Output of a DFT surrogate for materials that may not exist

crystal & method & remark & modulus of elasticity in tension [GPa] \\
\hline
amorphous Hf60Al40 oxynitride with 20% N & ML-r2SCAN+rVV10 & a learned potential made the glass & 162 \\
amorphous SiTeSe (atomic ratio Si:Te:Se = 51:45:4) & ML-r2SCAN+rVV10 & a learned potential made the glass & 27.8 \\
amorphous GaGeS (atomic ratio Ga:Ge:S = 17:43:40) & ML-r2SCAN+rVV10 & a learned potential made the glass & 58 \\
amorphous Ge26Zn4Se70 & ML-r2SCAN+rVV10 & a learned potential made the glass & 15.0 \\
amorphous MoZrO (atomic ratio Mo:Zr:O = 51:41:8, mass density 2.660 g cm⁻³) & ML-r2SCAN+rVV10 & a learned potential made the glass & 136 \\
amorphous H78K22 oxynitride with 29% N & ML-r2SCAN+rVV10 & a learned potential made the glass & 35.6 \\
amorphous SnSbSe (atomic ratio Sn:Sb:Se = 43:24:33) & ML-r2SCAN+rVV10 & a learned potential made the glass & 31.9 \\
amorphous Zn55Si23Sn14In8 oxide & ML-r2SCAN+rVV10 & a learned potential made the glass & 95 \\
amorphous Ge55Si23Se15Te7 & ML-r2SCAN+rVV10 & a learned potential made the glass & 66 \\
amorphous Al–La–Y–Ti–O (22.8 at.% Al, 7.5 at.% La, 5.5 at.% Y, 3.5 at.% Ti and 60.7 at.% O) & ML-r2SCAN+rVV10 & a learned potential made the glass & 114 \\
amorphous GeTeS (atomic ratio Ge:Te:S = 57:28:15) & ML-r2SCAN+rVV10 & a learned potential made the glass & 38.1 \\
amorphous BaS (atomic ratio Ba:S = 27:73) & ML-r2SCAN+rVV10 & a learned potential made the glass & 23.9 \\
amorphous Y–Ge–W–O (29.3 at.% Y, 4.5 at.% Ge, 3.3 at.% W and 62.9 at.% O) & ML-r2SCAN+rVV10 & a learned potential made the glass & 104 \\
amorphous B–Si–Y–O (21.6 at.% B, 11 at.% Si, 5.3 at.% Y and 62.2 at.% O) & ML-r2SCAN+rVV10 & a learned potential made the glass & 51.8 \\
amorphous Zn–Al–Sn–Ga–O (22.3 at.% Zn, 10.3 at.% Al, 8.1 at.% Sn, 2.1 at.% Ga and 57.2 at.% O) & ML-r2SCAN+rVV10 & a learned potential made the glass & 114 \\
amorphous SnBiSe (atomic ratio Sn:Bi:Se = 56:20:24) & ML-r2SCAN+rVV10 & a learned potential made the glass & 34.8 \\
amorphous In–Ta–O (25 at.% In, 10.7 at.% Ta and 64.3 at.% O) & ML-r2SCAN+rVV10 & a learned potential made the glass & 103 \\
amorphous LuCN (atomic ratio Lu:C:N = 75:5:20, mass density 2.618 g cm⁻³) & ML-r2SCAN+rVV10 & a learned potential made the glass & 95 \\
amorphous CoFeB (atomic ratio Co:Fe:B = 63:27:10) & ML-DFT-r2SCAN & a learned potential made the glass; the modulus is about 15% above a fully relaxed glass's & 162 \\
amorphous Hf–Ge–O (25.7 at.% Hf, 7.7 at.% Ge and 66.7 at.% O) & ML-r2SCAN+rVV10 & a learned potential made the glass & 129 \\
amorphous La–Al–P–O (22.9 at.% La, 15.4 at.% Al, 1.2 at.% P and 60.5 at.% O) & ML-r2SCAN+rVV10 & a learned potential made the glass & 87 \\
amorphous SrCNH (atomic ratio Sr:C:N:H = 68:6:11:15, mass density 2.010 g cm⁻³) & ML-r2SCAN+rVV10 & a learned potential made the glass & 25.7 \\
amorphous Lu77H19N4 at 2.195 g/cm³ & ML-r2SCAN+rVV10 & a learned potential made the glass & 63 \\
amorphous GaGeAsSe (atomic ratio Ga:Ge:As:Se = 18:23:30:29) & ML-r2SCAN+rVV10 & a learned potential made the glass & 43.4 \\